TiN(001) on Pb-terminated PbTiO3(100) was studied in ML-r2SCAN+rVV10 (remark: this method failed a lab check), where its work of separation equals 0.75 J/m².